Rough figures, taken from calculations and perturbed at random

monoclinic HfO2 in P21/c, complex of N replacing an O atom and Sn at a Hf site | approximate HSE06 | binding energy (positive if they attract) (N_O(-1) + Sn_Hf(0) → N_O–Sn_Hf(-1)): -0.06 eV
monoclinic ZrO2, Ge_Zr-V_Zr pair | approximate HSE06 (remark: the host may rearrange around Ge_Zr–v_Zr(-2); the host may rearrange around v_Zr(-2); v_Zr can rearrange into a lower defect) | binding energy of the pair in charge state -2: 0.94 eV